Task: estimate the ML-r2SCAN+rVV10 shifted to the HSE06 gap result for Fr₂LiMn₂AlCl₁₀ [P2/c].
Answer: α_dir(589 nm) 0.0 per μm

Task: estimate the ML-r2SCAN shifted to the HSE06 gap result for Ba5V3O12Cl [P63/m].
Answer: α_dir(589 nm) 0.0 per μm

Q: What does ML-r2SCAN shifted to the HSE06 gap give for PbTh₄O₁₀ [R-3m]?
A: The α_dir(589 nm) is 0.0 per μm.

Task: estimate the ML-r2SCAN shifted to the HSE06 gap result for ordered Na₀.₄K₀.₆H [C2/m].
Answer: α_dir(589 nm) 0.0 per μm

Task: estimate the ML-r2SCAN+rVV10 shifted to the HSE06 gap result for ZnSe₂O₅ (zinc diselenite) [C2/c].
Answer: α_dir(589 nm) 0.0 per μm

Q: What does ML-r2SCAN shifted to the HSE06 gap give for Gd₄O₄Te₃ [Amm2]?
A: The α_dir(589 nm) is 24.9 per μm.

Task: estimate the ML-r2SCAN shifted to the HSE06 gap result for Rb₂RaMg₂O₄ [C2/m].
Answer: α_dir(589 nm) 0.0 per μm

Q: What does ML-r2SCAN+rVV10 shifted to the HSE06 gap give for KZnCsCl₄ [P2₁/m]?
A: The α_dir(589 nm) is 0.0 per μm.

Task: estimate the ML-r2SCAN+rVV10 shifted to the HSE06 gap result for C₁₅H₉N₃O₂ [P-1].
Answer: α_dir(589 nm) 0.0 per μm

Task: estimate the ML-r2SCAN shifted to the HSE06 gap result for BiMg2AsO6 [Pnma].
Answer: α_dir(589 nm) 0.0 per μm

Task: estimate the ML-r2SCAN shifted to the HSE06 gap + SOC result for Li₃Th₂NpN₆ [C2/m].
Answer: α_dir(589 nm) 2.1 per μm

Task: estimate the ML-r2SCAN shifted to the HSE06 gap result for CaAl2TiO6 [P21].
Answer: α_dir(589 nm) 0.0 per μm

Task: estimate the ML-r2SCAN shifted to the HSE06 gap + SOC result for Bi₂Te₂Se [P2₁/m].
Answer: α_dir(589 nm) 69.3 per μm

Task: estimate the ML-r2SCAN+rVV10 shifted to the HSE06 gap result for MgAs2F12 [P-1].
Answer: α_dir(589 nm) 0.0 per μm

Task: estimate the ML-r2SCAN shifted to the HSE06 gap result for Li5Eu2In3P4Se2S8 [Pc].
Answer: α_dir(589 nm) 1.6 per μm

Q: What does ML-r2SCAN shifted to the HSE06 gap give for Ca₂Zn₄Cr₃O₁₅ [Pnma]?
A: The α_dir(589 nm) is 0.0 per μm.

Q: What does ML-r2SCAN+U+rVV10 shifted to the HSE06 gap give for MnAl₂Br₂Cl₆ [Cmmm]?
A: The α_dir(589 nm) is 0.0 per μm.

Task: estimate the ML-r2SCAN shifted to the HSE06 gap result for Cs₃Rb₂NpO₆ [C2/m].
Answer: α_dir(589 nm) 0.0 per μm

Task: estimate the ML-r2SCAN+rVV10 shifted to the HSE06 gap result for C₁₃H₁₃N₅S [P-1].
Answer: α_dir(589 nm) 0.0 per μm

Task: estimate the ML-r2SCAN+rVV10 shifted to the HSE06 gap result for Fr₂RbYCl₆ [Fm-3m].
Answer: α_dir(589 nm) 0.0 per μm

Q: What does ML-r2SCAN+U shifted to the HSE06 gap give for W₃TeO₁₂ [R-3]?
A: The α_dir(589 nm) is 0.0 per μm.

Task: estimate the ML-r2SCAN+U shifted to the HSE06 gap result for Fr₂KAsF₆ [R-3m].
Answer: α_dir(589 nm) 0.0 per μm

Q: What does ML-r2SCAN+rVV10 shifted to the HSE06 gap give for PbSn₄O₁₀ [P4₂/mnm]?
A: The α_dir(589 nm) is 0.1 per μm.

Task: estimate the ML-r2SCAN shifted to the HSE06 gap + SOC result for Bi(TeO₃)F [C2/c].
Answer: α_dir(589 nm) 0.0 per μm